Estimated by a model fitted to DFT

monoclinic Ta6S(100) deposited on rhombohedral Ga7Te10(01-12) by ML-r2SCAN+rVV10 (remark: this method failed a lab check: work of separation) → interface separation energy 2.1 J/m2
rhombohedral Ti2O3(0001) deposited on trigonal V6C5(0001) by ML-r2SCAN+rVV10 → interface separation energy 3.3 J/m2
P63/mmc Hf(0001) on Im-3m Mo(100) by ML-r2SCAN+rVV10 → interface separation energy 5 J/m2
face-centered cubic Pd(110) deposited on 413 MAX phase AlTi4N3(0001) by ML-r2SCAN+rVV10 → interface separation energy 5.3 J/m2
P-31m Ta2N(0001) on P-3m1 PtS2(0001) by ML-r2SCAN+rVV10 (remark: this method failed a lab check: work of separation) → interface separation energy 3 J/m2
P6/mmm YbSi2(11-21) on I41md TaP(103) by ML-r2SCAN+rVV10 → interface separation energy 1.9 J/m2
Li(110) deposited on HfSi(210) by ML-r2SCAN+rVV10 (remark: this method has passed no lab check, and failed one on pairs that react) → work of interfacial separation per unit area 1.8 J/m2
tetragonal TiAl3(112) deposited on hexagonal Ti2GaC(0001) by ML-r2SCAN+rVV10 → interface separation energy 3.9 J/m2
cubic ScPt(111) deposited on InSe(0001) [P-6m2] by ML-r2SCAN+rVV10 (remark: this method failed a lab check: work of separation) → interface separation energy 0.9 J/m2
cubic HfRu(110) deposited on orthorhombic BaAu2P4(001) by ML-r2SCAN+rVV10 (remark: this method failed a lab check: work of separation) → interface separation energy 3.2 J/m2
tetragonal Sr2ZnN2(001) deposited on rhombohedral KHoS2(10-11) by ML-r2SCAN+rVV10 → interface separation energy 0.6 J/m2
hexagonal Sc5Si3(0001) deposited on trigonal Ag2BaS2(0001) by ML-r2SCAN+rVV10 (remark: this method failed a lab check: work of separation) → interface separation energy 2.7 J/m2
Pm-3m YPt3(111) on Fm-3m Ag(111) by ML-r2SCAN+rVV10 → interface separation energy 2.7 J/m2
R-3m CaCN2(01-12) on F-43m CuCl(110) by ML-r2SCAN+rVV10 → interface separation energy 0.9 J/m2
B2 NdCd(100) deposited on face-centered cubic Au(111) by ML-r2SCAN+rVV10 → interface separation energy 3.1 J/m2
Ce(111) deposited on BaO-terminated BaTiO3(001) by ML-r2SCAN+rVV10 (remark: this method failed a lab check: a work of adhesion's change between two substrates) → work of interfacial separation per unit area 1.1 J/m2
α-Al(111) deposited on orthorhombic BaAu2P4(001) by ML-r2SCAN+rVV10 (remark: this method failed a lab check: work of separation) → interface separation energy 1.6 J/m2
Fm-3m LaH2(111) on Fm-3m ZrB12(111) by ML-r2SCAN+rVV10 → interface separation energy 3.5 J/m2
cubic LiBr(110) deposited on trigonal Si3N4(10-10) by ML-r2SCAN+rVV10 → interface separation energy 1.3 J/m2
SiC(110) [F-43m] deposited on cubic SrN2O6(100) by ML-r2SCAN+rVV10 → interface separation energy 1.2 J/m2
hexagonal ScB2(11-20) deposited on tetragonal Hf2Ge(101) by ML-r2SCAN+rVV10 → interface separation energy 3.2 J/m2
P42/mnm MoO2(100) on P63/mmc Ti3Al(10-10) by ML-r2SCAN+rVV10 → interface separation energy 4.4 J/m2
Pt(001) deposited on ZrN(001) by ML-r2SCAN+rVV10 (remark: this method has passed no lab check, and failed one on pairs that react) → work of interfacial separation per unit area 4 J/m2
cubic Co2MnSi(111) deposited on Cu3Au-type VIr3(111) by ML-r2SCAN+rVV10 → interface separation energy 4.5 J/m2